Estimated by a model fitted to DFT

estimated HSE06 gives Mo(i), q = +2 in Sc2O3 (bixbyite) a migration enthalpy of 2.19 eV.

ML-predicted HSE06 gives S on the O site paired with a O vacancy in charge state +2 in LiTaO3 (space group R3c) (rhombohedral) a diffusion barrier of 2.01 eV.

estimated r2SCAN predicts that Ni migration by the vacancy mechanism in GaP (space group F-43m) (zinc-blende, on Ga's site, paired with a vacancy of Ga, charge 0) has a migration enthalpy of 2.28 eV.

ML-estimated r2SCAN gives Sr(i) [+2] in bulk 2H-WSe2 a migration barrier of 1.63 eV.

ML-predicted r2SCAN predicts that interstitial Ta atoms [+1] in bulk 2H-WS2 has a migration energy of 1.46 eV.

estimated HSE06 gives Nb hopping via vacancies in Al2O3 (space group R-3c) (corundum, on Al's site, paired with a vacancy of Al, charge -2) an energy barrier for diffusion (excluding formation) of 2.64 eV.

ML-estimated HSE06 gives Sn migration by the interstitial mechanism in ZrSiO4 (space group I41/amd) (zircon-type, charge +2) a migration barrier of 0.69 eV.

ML-predicted r2SCAN gives mobile interstitial I, q = -1 in SiC (space group F-43m) (3C) a kinetic barrier to long-range diffusion of 2.12 eV.

estimated r2SCAN predicts that substitutional Ge on the Cd sublattice diffusing with a Cd vacancy, q = 0 in CdTe (zinc-blende) has a migration enthalpy of 1.73 eV.

ML-predicted HSE06 predicts that S in interstitial configuration [+2] in GeO2 (space group P42/mnm) (rutile) has a migration barrier of 1.41 eV.

ML-r2SCAN gives the +2 state of vacancy-assisted S on Se sites (with V_Se) in zinc-blende ZnSe a long-range migration barrier of 1.52 eV.

estimated r2SCAN gives Sn(Si) diffusing via V(Si) in NiSi (space group Pnma) (orthorhombic) a migration barrier of 1.76 eV.

ML-r2SCAN gives W migration by the interstitial mechanism in ZrO2 (space group P21/c) (monoclinic, charge 0) a migration energy of 2.74 eV.

surrogate r2SCAN predicts that substitutional Mo on the In sublattice diffusing with a In vacancy in charge state -2 in bixbyite In2O3 has a kinetic barrier to long-range diffusion of 2.92 eV.

ML-estimated r2SCAN predicts that In migration by the vacancy mechanism in NiSi2 (space group Fm-3m) (fluorite-type, on Si's site, paired with a vacancy of Si) has a migration enthalpy of 2 eV.

surrogate r2SCAN gives S in interstitial configuration in charge state 0 in HfO2 (space group Pca21) (polar orthorhombic) a migration barrier of 0.93 eV.

estimated r2SCAN predicts that Cu_i(+2) in YF3 (space group Pnma) (orthorhombic) has an energy barrier for diffusion (excluding formation) of 1.65 eV.

ML-predicted r2SCAN gives the +1 state of Au_int in zinc-blende BAs a migration barrier of 1.17 eV.

ML-predicted r2SCAN predicts that the Na_Ga-V_Ga pair carrying total charge -5 in GaAs (space group F-43m) (zinc-blende) has a migration energy of 2.11 eV.

ML-HSE06 gives P_int in the +1 charge state in HfZrO4 (ordered ferroelectric) a long-range migration barrier of 1.12 eV.

ML-predicted r2SCAN gives O-site Se with an adjacent O vacancy in charge state 0 in MgO (rock-salt) a migration enthalpy of 4.88 eV.

surrogate HSE06 gives vanadium diffusing interstitially in elemental silicon (charge state +1) a migration barrier of 1.27 eV.

ML-HSE06 predicts that Se(Ge) diffusing via V(Ge) carrying total charge -2 in Ge (space group Fd-3m) (diamond-cubic) has a migration barrier of 1.38 eV.

surrogate r2SCAN gives Cl_Mo + V_Mo complex in bcc Mo an activation energy for migration of 1.43 eV.